Estimates for ideal, clean interfaces

| compound | method | remark | work of separation [J/m²] |
|---|---|---|---|
| ε-Cu15Si4 (100) with a body-centered cubic Mo (100) overlayer | estimated r²SCAN+rVV10 | - | 4.15 |
| Fm-3m YH2(111) on I4/mmm In(001) | estimated r²SCAN+rVV10 | - | 1.31 |
| rhombohedral AlF3 (01-12) with an orthorhombic CaTi2O4 (001) overlayer | estimated r²SCAN+rVV10 | this method failed a lab check: work of separation | 1.23 |
| δ-TaNi3 (001) with a B35 CoSn (10-10) overlayer | estimated r²SCAN+rVV10 | - | 4.08 |